Estimated by a model fitted to DFT

Calculations on CoAl(110) on TiO2(101) (anatase structure) with ML-predicted r2SCAN+rVV10 (remark: this method failed a lab check: a work of adhesion's change between two substrates) yield an interface separation energy of 1.11 J m-2.
Calculations on a Cr5B3(112)/Pt2Ge(10-10) junction with ML-predicted r2SCAN+rVV10 yield a work of separation per unit area of 4.43 J m-2.
With ML-predicted r2SCAN+rVV10, we obtain for a PdHg(111)/XeF3(11-1) junction (remark: this method failed a lab check: work of separation) a work of separation per unit area of 2.1 J m-2.
Calculations on a CoSi2(110)/AuSn(0001) junction with ML-predicted r2SCAN+rVV10 yield a work of separation per unit area of 2.25 J m-2.